Estimates for ideal, clean interfaces

{"formula": "Na2O(110) on cubic La2O3(110)", "xc": "ML-predicted r2SCAN+rVV10", "work of separation [J/m²]": 1.67}
{"formula": "Pt(110) on Ti5Si4(101)", "xc": "ML-predicted r2SCAN+rVV10", "work of separation [J/m²]": 5.55}